# ML estimates for known or invented materials (not first-principles results)

Compound	Symmetry	Case	Method	Remark	Result
MgAuZn3	P21/m	(001) surface	ML-DFT (r2SCAN)	-	WF 4.15 eV
amorphous silicon aluminum oxynitride (Al/(Si+Al) = 0.45, N/(N+O) = 0.1)	-	-	ML-DFT (r2SCAN)	a learned potential made the glass	ε<sub>s</sub> 6.07
ScRu/AlGaN<sub>2</sub>(000-1)	-	-	ML-r²SCAN with HSE06 band edges	this method failed a lab check	electron injection barrier 1.61 eV
Mg<sub>2</sub>Si(110) (Fm-3m)/RbIO<sub>3</sub>(11-20) (R3m) heterojunction	-	-	ML-r²SCAN+rVV10 with HSE06 band edges	-	VBO (film relative to the substrate) 2.74 eV
monoclinic CaGa<sub>2</sub>O<sub>4</sub>	-	Pm on the Ca site (Pm<sub>Ca</sub>)	ML-r²SCAN with HSE06 band edges	further charges may be stable; 4f levels left out	transition level ε(0/+) measured from the VBM 4.85 eV
Fe<sub>3</sub>IrC<sub>4</sub> (1 0 0) surface	C2/m	-	ML-r²SCAN+rVV10	-	surface energy γ 2.05 J m-2
K<sub>4</sub>MoN<sub>4</sub>	P-1	-	ML-DFT (r2SCAN)	-	hole effective mass 6.3 m₀
Ba<sub>2</sub>LaSbO<sub>6</sub>	Fm-3m	Al on the La site (Al<sub>La</sub>), at the defect's most favorable μ limit	ML-r²SCAN with HSE06 band edges	further charges may be stable	ΔH<sub>f</sub> (E<sub>F</sub> = E<sub>VBM</sub> + E<sub>g</sub>/2) 1.48 eV
BeSiAs<sub>2</sub> (1 0 0) surface	Pna2<sub>1</sub>	-	ML-DFT (r2SCAN)	-	surface energy γ 0.92 J m-2
a-Hf<sub>0.13</sub>Sb<sub>0.17</sub>S<sub>0.7</sub>	-	-	ML-r²SCAN with HSE06's shift	a learned potential made the glass; this method failed a lab check	predicted band gap energy by the Tauc method 1.99 eV
BeGaAlO<sub>4</sub>	Imma	-	ML-DFT (r2SCAN)	-	ion-clamped dielectric constant (r²SCAN) 3.32
SrCuSb2O5	P-3	(10-12) surface	ML-DFT (r2SCAN)	-	WF 4.56 eV